Surrogate-model predictions

| Formula | Symmetry | System | Theory | Result |
|---|---|---|---|---|
| 4H-SiC | - | Ti–Be defect pair (Ti_Si–Beᵢ) | surrogate DFT-HSE06 | Eb (positive if bound) for (Ti_Si-Beᵢ)⁺ formed from Ti_Si⁰ + Beᵢ⁺ 1.12 eV |
| baddeleyite-type HfO₂ | - | Sn–H defect pair (Sn_Hf–Hᵢ) | ML-DFT-HSE06 | Eb (positive if bound) for Fermi level at the host's own trapped hole's level 0.05 eV |
| zinc-blende GaAs | - | La–Sn defect pair (LaGa–SnGa) | ML-estimated DFT-HSE06 | Eb (positive if bound) for neutral defects -0.01 eV |
| beta-Si₃N₄ | - | La–Y defect pair (LaSi–YSi) | estimated DFT-HSE06 | Eb (positive if bound) for (La_Si-Y_Si)²⁺ formed from La_Si⁺ + Y_Si⁺ 0.73 eV |
| zinc-blende ZnSe | F-43m | S on Se's site next to Si on Zn's site | ML-DFT-HSE06 | Eb (positive if bound) for (S_Se-Si_Zn)⁰ formed from S_Se⁰ + Si_Zn⁰ 0.4 eV |
| 2H-WS₂ | P6₃/mmc | Ge–H defect pair (Ge_W–Hᵢ) | ML-estimated DFT-HSE06 | Eb (positive if bound) for neutral defects 1.78 eV |
| Si2N2O | Cmc21 | B on Si's site next to Be on Si's site | ML-estimated DFT-HSE06 | Eb (positive if bound) for (B_Si-Be_Si)⁺ formed from B_Si⁺ + Be_Si⁰ 1.35 eV |
| rhombohedral LaAlO₃ | - | Ge–Sn defect pair (GeLa–SnLa) | ML-estimated DFT-HSE06 | Eb (positive if bound) for (Ge_La-Sn_La)⁴⁻ formed from Ge_La³⁻ + Sn_La⁻ 0.24 eV |
| BN | F-43m | Mg on B's site next to interstitial K | surrogate DFT-HSE06 | Eb (positive if bound) for Fermi level at the valence band maximum 0.79 eV |
| monoclinic ZrO2 | P21/c | Cl on O's site next to interstitial Mn | estimated DFT-HSE06 | Eb (positive if bound) for Fermi level at the conduction band minimum 0.41 eV |
| rutile SnO₂ | - | Ca–Ta defect pair (CaSn–TaSn) | ML-predicted DFT-HSE06 | Eb (positive if bound) for (Ca_Sn-Ta_Sn)⁻ formed from Ca_Sn²⁻ + Ta_Sn⁺ 1.3 eV |
| alpha-Al₂O₃ | R-3c | Fe–S defect pair (FeAl–SO) | surrogate DFT-HSE06 | Eb (positive if bound) for (Fe_Al-S_O)²⁻ formed from Fe_Al²⁻ + S_O⁰ 0.67 eV |
| bixbyite In₂O₃ | - | C–In defect pair (Cᵢ–Inᵢ) | estimated DFT-HSE06 | Eb (positive if bound) for (Cᵢ-Inᵢ)⁰ formed from Cᵢ⁰ + Inᵢ⁺ + e⁻ 1.45 eV |
| diamond cubic Si | - | Ge–Cl defect pair (Ge_Si–Clᵢ) | estimated DFT-HSE06 | Eb (positive if bound) for neutral defects -0.05 eV |
| α-GaN | - | Mn–P defect pair (MnGa–PGa) | ML-predicted DFT-HSE06 | Eb (positive if bound) for Fermi level in the middle of the gap 1.15 eV |
| fluorite CaF₂ | - | P–Li defect pair (P_F–Liᵢ) | estimated DFT-HSE06 | Eb (positive if bound) for Fermi level at the conduction band minimum 0.92 eV |
| monoclinic Ga₂O₃ | - | C–Cl defect pair (CGa–ClO) | surrogate DFT-HSE06 | Eb (positive if bound) for (C_Ga-Cl_O)²⁺ formed from C_Ga⁺ + Cl_O⁺ 0.4 eV |
| HfSiO₄ | I4₁/amd | Ta–Ti defect pair (TaSi–TiHf) | ML-predicted DFT-HSE06 | Eb (positive if bound) for (Ta_Si-Ti_Hf)⁻ formed from Ta_Si⁰ + Ti_Hf⁻ 0.73 eV |
| ceria (CeO₂) | - | Cl–N defect pair (ClO–NO) | ML-DFT-HSE06 | Eb (positive if bound) for (Cl_O-N_O)⁸⁺ formed from Cl_O³⁺ + N_O⁵⁺ -0.23 eV |
| wurtzite ZnO | P63mc | Ga on Zn's site next to interstitial K | ML-predicted DFT-HSE06 | Eb (positive if bound) for (Ga_Zn-Kᵢ)²⁺ formed from Ga_Zn⁺ + Kᵢ⁺ -0.5 eV |
| C | Fd-3m | As–Mn defect pair (As_C–Mnᵢ) | surrogate DFT-HSE06 | Eb (positive if bound) for Fermi level at the conduction band minimum 2.24 eV |
| zinc-blende CdTe | - | Ta–Mn defect pair (Ta_Cd–Mnᵢ) | surrogate DFT-HSE06 | Eb (positive if bound) for Fermi level at the conduction band minimum 0.24 eV |
| zinc-blende Si₀.₅Ge₀.₅ | - | Al–Al defect pair (AlSi–AlSi), an ordered alloy | ML-DFT-HSE06 | Eb (positive if bound) for neutral defects -0.33 eV |
| alpha-quartz GeO₂ | - | Se–vacancy defect pair (SeO–VO) | ML-estimated DFT-HSE06 | Eb (positive if bound) for neutral defects 0.6 eV |
| 2H-MoS2 | P63/mmc | Ag on Mo's site next to Ge on Mo's site | estimated DFT-HSE06 | Eb (positive if bound) for Fermi level at the conduction band minimum -0.91 eV |